Rough figures, taken from calculations and perturbed at random

compound & space group & case & functional & (1+/0) charge transition level above the VBM [eV] \\
\hline
2H-WSe2 & P63/mmc & O on Se's site next to Re on W's site & approximate HSE & 0.93 \\